crystal  symmetry  case  method  remark  result
orthorhombic PtGe$_2$(110) on cubic BaSnO$_3$(100)  -  -  ML-r2SCAN+rVV10 with HSE06 band edges  this method failed a lab check  electron barrier -0.23 eV
Pt5Ga3 on N-terminated diamond(110)  -  -  ML-r2SCAN meta-GGA  -  interface energy 5.07 J/m²
ZrRhSi  Pnma  (101) surface  ML-r2SCAN meta-GGA  -  work function 3.59 eV
hexagonal MoS$_2$(0001)/cubic Na$_2$S(111)  -  -  ML-r2SCAN+rVV10 with HSE06 band edges  -  valence offset (film less substrate) -0.37 eV
P42/n Zr3Si(100) on P63/mmc WS2(0001)  -  -  ML-r2SCAN+rVV10 with HSE06 band edges  this method failed a lab check  electron barrier 0.60 eV
Zr6AlN  R-3  -  ML-r2SCAN meta-GGA  -  plasma frequency 2.50 eV
Sr4Cu3Ga  P4/mmm  -  ML-r2SCAN meta-GGA  -  formation energy -0.06 eV/atom
In$_{0.375}$Al$_{0.625}$P$_{0.9375}$Sb$_{0.0625}$/In$_x$Ga$_{1-x}$P (x = 0.6875) heterojunction, (001) orientation, at the in-plane lattice constant of InP  -  -  ML-HSE06+SOC  this method failed a lab check  hole barrier from the first layer into the second -0.03 eV